Output of a DFT surrogate for real and hypothetical materials

* stack with a mixed oxide of terbium (50%) and vanadium (50%) between amorphous SiO2 and amorphous HfO2 at a coverage of 10.9×10¹⁴ cations/cm²: ML-DFT (r2SCAN) (remark: a learned potential made the glass; this method failed a lab check; the HfO2 is largely crystalline) threshold shift -0.234 V
* amorphous SiO2/HfO2 with an oxide layer of 50% Ga and 50% Ti: ML-DFT (r2SCAN) (remark: a learned potential made the glass; this method failed a lab check; the HfO2 is largely crystalline) threshold shift 0.046 V
* amorphous SiO2/HfO2 stack with an oxide layer whose cations are 75% sodium and 25% gallium: ML-DFT (r2SCAN) (remark: a learned potential made the glass; this method failed a lab check; the HfO2 is largely crystalline) threshold shift -1.212 V
* stack with a mixed oxide of neodymium (50%) and strontium (50%) between amorphous SiO2 and amorphous HfO2 at a coverage of 10.9×10¹⁴ cations/cm²: ML-DFT (r2SCAN) (remark: a learned potential made the glass; this method failed a lab check; the HfO2 is largely crystalline) threshold shift -0.931 V